According to ML-HSE06 hybrid DFT, SnSi8 (space group P21/m) has a predicted band gap of 0.69 eV.
According to ML-r2SCAN meta-GGA, YCuHfS₄ (space group Imma, no. 74) has a shear modulus of 35.7 GPa.
At the ML-r2SCAN meta-GGA level, Ca₃Na₃Zn₂ (space group Cmcm, no. 63) shows a predicted band gap of 0.00 eV.
At the ML-r2SCAN meta-GGA level, MgTl₂Al₆ (space group C2/m, no. 12) shows a plasma frequency of 7.70 eV.
According to ML-r2SCAN meta-GGA, NaMnAlO4 (space group Pmmn) has an electronic permittivity of 3.89.
According to ML-HSE06 hybrid DFT, Rb2PaI4Br2 (space group P-1) has a predicted band gap of 3.14 eV.
At the ML-r2SCAN meta-GGA level, Sc7HfSn4 (space group P2/m) shows a predicted band gap of 0.00 eV.
According to ML-r2SCAN meta-GGA, YCo₂SbO (space group P4/nmm, no. 129) has a plasma frequency of 2.41 eV.
According to ML-r2SCAN meta-GGA, a film of K on c-BN(001) has an interface energy of 4.19 J/m².
At the ML-r2SCAN+rVV10 level, the (11-21) surface of Sr10Nb6O25 (space group P-6) (from the bulk band edges) shows an ionization energy of 4.90 eV.
According to ML-HSE06 hybrid DFT, CuCdGaS₃ (space group Cm, no. 8) has a predicted band gap of 1.41 eV.
According to ML-r2SCAN meta-GGA, a-Ti₆₂B₁₇Ta₂₁ (remark: a learned potential made the glass) has a density of 7.43 g/cm³.